Machine-learning estimates, not calculations

Crystal	Theory	Work of interfacial separation [J/m²]
R3m InSe(0001) with a Fm-3m LiH(100) overlayer	estimated r2SCAN+rVV10	0.28